Machine-learning estimates, not calculations

Q: What does estimated r2SCAN+rVV10 give for cubic Cu(110) on cubic LaSe(100)?
A: The work of separation is 1.65 J/m².

Task: estimate the estimated r2SCAN+rVV10 result for cubic ErMg(100) on cubic Fe(100).
Answer: work of separation 2.93 J/m²

Q: What does estimated r2SCAN+rVV10 give for tetragonal ZrS(001) on monoclinic NbTe2(10-1)?
A: The work of separation is 0.59 J/m².

Task: estimate the estimated r2SCAN+rVV10 result for CuAu(101) on TiC(001) (rock salt structure) (remark: this method has passed no lab check, and failed one on pairs that react).
Answer: work of separation 1.98 J/m²

Task: estimate the estimated r2SCAN+rVV10 result for orthorhombic SrSn(111) on orthorhombic AuSn4(010).
Answer: work of separation 1.04 J/m²

Task: estimate the estimated r2SCAN+rVV10 result for orthorhombic Cu2GeTe3(121) on hexagonal Ni3N(10-11).
Answer: work of separation 2.86 J/m²

Q: What does estimated r2SCAN+rVV10 give for cubic TaC(100) on tetragonal K2PdCl4(201) (remark: this method failed a lab check: work of separation)?
A: The work of separation is 0.52 J/m².

Q: What does estimated r2SCAN+rVV10 give for P-31m Ta2N(0001) on Pm-3m MgAg(110)?
A: The work of separation is 3.05 J/m².

Task: estimate the estimated r2SCAN+rVV10 result for tetragonal IrO2(100) on hexagonal MgB2(10-10).
Answer: work of separation 4.02 J/m²

Q: What does estimated r2SCAN+rVV10 give for rhombohedral PtCoO2(0001) on trigonal AlPO4(0001) (remark: this method failed a lab check: work of separation)?
A: The work of separation is 2.7 J/m².

Task: estimate the estimated r2SCAN+rVV10 result for cubic ScSb(100) on TiSi2(010) (Fddd).
Answer: work of separation 1.46 J/m²

Q: What does estimated r2SCAN+rVV10 give for tetragonal AuBr(001) on orthorhombic ZnCl2(100)?
A: The work of separation is 0.21 J/m².

Q: What does estimated r2SCAN+rVV10 give for orthorhombic NiGe(101) on orthorhombic CaBr2(110) (remark: this method failed a lab check: work of separation)?
A: The work of separation is 0.42 J/m².

Task: estimate the estimated r2SCAN+rVV10 result for P-62m TaN(10-10) on I41/amd ScPO4(100) (remark: this method failed a lab check: work of separation).
Answer: work of separation 1.35 J/m²

Q: What does estimated r2SCAN+rVV10 give for C2/m Ti8Se3(001) on R-3m PtCoO2(01-12)?
A: The work of separation is 3.54 J/m².

Task: estimate the estimated r2SCAN+rVV10 result for cubic ScPd3(111) on cubic Rh(111).
Answer: work of separation 3.97 J/m²

Q: What does estimated r2SCAN+rVV10 give for hexagonal Nb2AlC(10-10) on cubic ScPtSb(110) (remark: this method failed a lab check: work of separation)?
A: The work of separation is 1.89 J/m².

Task: estimate the estimated r2SCAN+rVV10 result for orthorhombic ZrGe(010) on cubic BN(100) (remark: this method failed a lab check: work of separation).
Answer: work of separation 2.56 J/m²

Task: estimate the estimated r2SCAN+rVV10 result for a film of Na(110) on N-ended Ta2N(−12−11) (remark: this method has passed no lab check, and failed one on pairs that react).
Answer: work of separation 1.09 J/m²

Task: estimate the estimated r2SCAN+rVV10 result for monoclinic MoO2(100) on tetragonal Ti3Ge(101).
Answer: work of separation 3.56 J/m²

Q: What does estimated r2SCAN+rVV10 give for a film of AgMg(110) on O-ended PtCoO2(0001) (remark: this method has passed no lab check, and failed one on pairs that react)?
A: The work of separation is 3.86 J/m².

Q: What does estimated r2SCAN+rVV10 give for tetragonal La2BiO2(103) on W(110) (Im-3m)?
A: The work of separation is 1.99 J/m².

Q: What does estimated r2SCAN+rVV10 give for P63/mmc Ru(0001) on C2/m Nb6C5(021)?
A: The work of separation is 4.13 J/m².

Q: What does estimated r2SCAN+rVV10 give for Fm-3m Ir2P(100) on I4/mcm Ir3Si(001)?
A: The work of separation is 5.28 J/m².

Task: estimate the estimated r2SCAN+rVV10 result for cubic LaTe(100) on cubic RhSi(110).
Answer: work of separation 1.86 J/m²

Task: estimate the estimated r2SCAN+rVV10 result for tetragonal Pd4Se(110) on tetragonal CoPt(001).
Answer: work of separation 3.38 J/m²

Task: estimate the estimated r2SCAN+rVV10 result for cubic BaNbO3(100) on hexagonal LaSeF(10-14) (remark: this method failed a lab check: work of separation).
Answer: work of separation 1.22 J/m²

Q: What does estimated r2SCAN+rVV10 give for cubic Pt(110) on orthorhombic SrSn(111)?
A: The work of separation is 3.41 J/m².

Task: estimate the estimated r2SCAN+rVV10 result for Fm-3m TaC(100) on Pnma NdBO3(101) (remark: this method failed a lab check: work of separation).
Answer: work of separation 0.74 J/m²

Q: What does estimated r2SCAN+rVV10 give for a film of Ti(0001) on Ti-ended Ti2AlC(0001) (remark: this method has passed no lab check, and failed one on pairs that react)?
A: The work of separation is 4.25 J/m².

Q: What does estimated r2SCAN+rVV10 give for cubic Yb(100) on hexagonal Co(10-10)?
A: The work of separation is 2.8 J/m².

Q: What does estimated r2SCAN+rVV10 give for cubic NdHg(111) on orthorhombic ZrSi(010)?
A: The work of separation is 2.05 J/m².